formula, space group, case, theory, E_form [eV]
NdSiC6, "P6/mmm, No. 191", "neutral V_C defect, C-rich conditions", ML-r²SCAN, 1.34
Er2RhSi3, "P6_3/mmc, No. 194", "neutral V_Er defect, Er-rich conditions", ML-r2SCAN+rVV10, 4.64